Surrogate-model predictions for real and hypothetical materials (not first-principles results)

Calculations on a P21/c LaTaO4(100)/P43212 ZnP2(001) stack with ML-r2SCAN+rVV10 with HSE06 band edges yield a valence offset (film less substrate) of -2.8 eV.